Estimated by a model fitted to DFT

ML-HSE06 hybrid DFT gives a vacancy of Si next to interstitial Be in β-Si3N4 [P63/m] (remark: shallow levels aren't counted) an acceptor ionization energy (0/-1) of 2.29 eV.